Estimated by a model fitted to DFT

cubic Fe (110)/tetragonal SrMoO<sub>4</sub> (001) junction by estimated r²SCAN+rVV10 (remark: this method failed a lab check: work of separation) => separation work 1.3 J/m^2
Fm-3m Pd(111) on Pnma NiSi(011) by estimated r²SCAN+rVV10 => separation work 4.13 J/m^2
tetragonal PaAs<sub>2</sub> (001)/cubic CdF<sub>2</sub> (110) junction by estimated r²SCAN+rVV10 (remark: this method failed a lab check: work of separation) => separation work 1.46 J/m^2
orthorhombic LaInO<sub>3</sub> (110)/tetragonal MgGeP<sub>2</sub> (100) junction by estimated r²SCAN+rVV10 => separation work 1.73 J/m^2
P-6m2 WC(11-20) on P-62m SrP(10-10) by estimated r²SCAN+rVV10 (remark: this method failed a lab check: work of separation) => separation work 2.22 J/m^2
Zn (0001) bonded to tetragonal zirconia-type HfO<sub>2</sub> (101) by estimated r²SCAN+rVV10 (remark: this method failed a lab check: a work of adhesion's change between two substrates) => ideal work of separation (W<sub>sep</sub>) 0.48 J/m^2
Sc (0001) bonded to LaAlO<sub>3</sub> (10−10) by estimated r²SCAN+rVV10 (remark: this method failed a lab check: a work of adhesion's change between two substrates) => ideal work of separation (W<sub>sep</sub>) 2.59 J/m^2
trigonal HfS<sub>2</sub> (0001)/orthorhombic Ba<sub>2</sub>ZnAs<sub>2</sub> (110) junction by estimated r²SCAN+rVV10 => separation work 0.55 J/m^2